Hf₁₀Ti₁₀Sb₃C₁₅S₂ [P2₁/m, no. 11]
functional: ML-r2SCAN meta-GGA
energy of formation: -1.06 eV/atom

amorphous Al66Si23Ti11 oxide
functional: ML-r2SCAN+rVV10
remark: a learned potential made the glass
density: 3.04 g/cm³